{"formula": "YAgSe2", "sg": "#19", "case": "Va_Ag center", "xc": "ML-HSE06", "remark": "further charges may be stable", "(0/1-) thermodynamic transition level above the valence band edge [eV]": 0.02}